Estimates, from a fitted model

Each compound, then its ML-estimated highest optical mode frequency [cm⁻¹]
KCsMnH9 1900
AgSe2F 320
Rb4ZnW3O12 960
SrZn1.3Mg0.7As2 260
I2O3 720
Gd3TbO6 600